diniobium carbide (100)/Sr2Sn (001) interface by ML-r2SCAN+rVV10 with HSE06 band edges (remark: this method failed a lab check) => barrier height ΦBn 0.36 eV